Read every value below as a machine-learned estimate of what the stated method would give, not as a calculation or measurement. Some random noise has been added.

Modelling the vacancy-centred TeGa3V cluster in diamond-cubic Ge (Fd-3m) (remark: all defects neutral) with ML-predicted HSE06, one finds that the total cluster binding energy is 4.09 eV.
Next is the Ba_Si–W_Si complex in zinc-blende SiGe (F-43m, an ordered alloy), where ML-predicted HSE06 puts the binding energy (positive if they attract) (between neutral defects) at 0.7 eV.
As for one N atom in an interstitial position attached to the C2V cluster in Si-I (remark: all defects neutral), the incremental interstitial binding energy with ML-predicted HSE06 comes out at 3.08 eV.
Turning to P on Ge's site next to Sr on Ge's site in zinc-blende SiGe (F-43m, an ordered alloy), the ML-predicted HSE06 complex binding energy (positive if bound) for neutral pair from neutral constituents amounts to 1.13 eV.
Note on Al on Ge's site next to In on Ge's site in diamond-cubic Ge (Fd-3m): binding energy (positive if they attract) (between neutral defects) with ML-predicted HSE06 is about -0.07 eV.
This section concerns a nickel–fluorine defect pair (Ni_i–F_Si) in Si-I, whose binding energy (energy cost of separating the pair) for neutral pair from neutral constituents in ML-predicted HSE06 is 2.15 eV.
Method: ML-predicted HSE06; property: binding energy (positive if they attract) (between neutral defects); structure: Sr on Si's site next to interstitial H in diamond cubic Si (Fd-3m); value: 2.3 eV.
For reference, the ML-predicted HSE06 cumulative binding energy for a monovacancy with three In and one Al substituted in its first shell in diamond cubic silicon (#227) (remark: all defects neutral) is 6.28 eV.
The ML-predicted HSE06 data give the binding energy (positive = bound) for neutral pair from neutral constituents for F on Si's site next to Nb on Si's site in diamond cubic Si (Fd-3m) as 2.9 eV.
As for the Zn interstitial attached to a vacancy with four Al on neighbouring lattice sites in diamond cubic elemental silicon, the capture energy (drop in energy on adding one neutral interstitial to the neutral cluster) with ML-predicted HSE06 comes out at 2.0 eV.
With exchange and correlation described by ML-predicted HSE06, the binding energy of the added interstitial for Cr at an interstitial site held at the Bi3V cluster in Si (remark: all defects neutral) is about 1.3 eV.
Property: binding energy E_b for neutral defects (positive = bound); system: a cobalt-vacancy complex (CoSi–VSi) in Si; ML-predicted HSE06 value: 2.2 eV.
The ML-predicted HSE06 value of the pairing energy (neutral defects, energy released on pairing) for the Ru–Ru complex (RuGe–RuGe) in zinc-blende SiGe (ordered alloy) is about 0.0 eV.
In ML-predicted HSE06, the total binding energy (energy released on assembling the neutral cluster from isolated neutral defects) associated with a vacancy with one Se and one Be on neighbouring lattice sites in diamond-cubic germanium (#227) is about 3.3 eV.
